Read every value below as a machine-learned estimate of what the stated method would give, not as a calculation or measurement. Some random noise has been added.

The ML-HSE06 functional places the pair binding energy (neutral defects, energy released on pairing) for Be on Si's site next to interstitial Sc in diamond cubic Si (Fd-3m) at 2.3 eV.
Evaluating the relaxed separation work (lower of the values for leaving the impurity on the film or on the substrate) for Fe(110) bonded to ZnF₂(110) with 9.7 atoms/nm² of B in between (remark: this method failed a lab check: a work of adhesion's change between two substrates) with ML-r²SCAN+rVV10 gives 0.5 J m⁻².
For the bulk-to-interface segregation energy for the HfN/SiGe(110) interface with Bi occupying one Si site (remark: an idealized interface), the ML-r2SCAN value is -1.62 eV.
Within ML-HSE06, the binding energy (positive if they attract) (between neutral defects) for the (Li_Al–Nb_La) defect complex in rhombohedral perovskite LaAlO3 comes to 5.59 eV.
In this work, the pair binding energy for neutral pair from neutral constituents (isolated defects minus complex) for Na on Ti's site next to Te on O's site in rutile TiO2 (P42/mnm) at the ML-HSE06 level is 4.0 eV.
Note that the ML-HSE06 Eb for neutral pair from neutral constituents (positive if bound) for Na on Ge's site next to interstitial O in zinc-blende SiGe (F-43m, an ordered alloy) is 2.0 eV.
The ML-HSE06 number for the association energy for neutral defects (positive = bound) of Ru in an interstitial position paired with substitutional Ti in diamond cubic silicon is 1.7 eV.
